Values estimated by a neural network for possibly hypothetical materials (not calculations)

compound; symmetry; case; theory; remark; result
cubic ZnFe₂O₄ (110) on orthorhombic LaInO₃ (100); -; -; ML-r2SCAN+rVV10; this method failed a lab check; work of interfacial separation 2.43 J m-2
Mg dissolved in Al at 450 K; -; -; ML-r²SCAN; -; GB segregation free energy -0.34 eV
Tl₃TaO₄; Imm2; -; ML-HSE06; -; ion-clamped dielectric constant 4.45
TbRh3C; Pm-3m; -; ML-r²SCAN; -; resistivity ρ at 300 K 25.0 micro-ohm cm
BaCaMnZnSe₄; P3m1; vacancy-mediated Se self-diffusion, ion charge: -2, path: the easiest; ML-r2SCAN+rVV10 on a learned potential's paths; -; migration barrier Em 1.03 eV
Tb₃YbMo₁₀N₉(110) surface; Pm3̄m; -; ML-r²SCAN; -; electron work function 3.52 eV
Ti₃₇.₇O₃₆.₁N₂₆.₂ glass; -; -; ML-r²SCAN; a learned potential made the glass; total dielectric constant (electronic + ionic) 36.5
YIn₄Sb₃N₈; Pm3̄; -; ML-HSE06; -; estimated energy gap 1.39 eV
β-AlGaO₃/β-AlGa₀.₇₅In₀.₂₅O₃, (2̄01) orientation, at the in-plane lattice constant of β-Al₀.₅In₀.₂₅Ga₁.₂₅O₃; -; -; an ML model of a dielectric-dependent hybrid with spin–orbit coupling; this method failed a lab check; conduction band offset of β-AlIn₀.₂₅Ga₀.₇₅O₃ with respect to β-AlGaO₃ -0.16 eV
Ti₃Pd₂; P3̄m1; -; ML-r²SCAN; -; shear modulus μ 42.4 GPa
Sr-Si-Na-O glass (cation ratio Sr:Si:Na = 40:32:28); -; -; an ML model of a learned potential; -; ρ_mass 3.59 g/cm³
CaY₂Te₄; P2/m; Te-on-Y antisite; ML-r2SCAN+rVV10 with HSE06 band edges; further charges may be stable; trap level Et − Ev (0/-) 0.79 eV